ML-DFT (r2SCAN) predicts that TlCuS (P4/nmm) has a bulk modulus B0 of 30 GPa.